Sr3La3In2Rh [C2/m] | ML-r2SCAN | plasma frequency 1.89 eV
AgAu2Cu8In2 [Pmm2] | ML-r2SCAN | plasma frequency 6.82 eV
Ge2IrPr [Immm] | ML-r2SCAN | plasma frequency 3.18 eV
Fe3Rh2 [P4/mmm] | ML-r2SCAN | plasma frequency 5.21 eV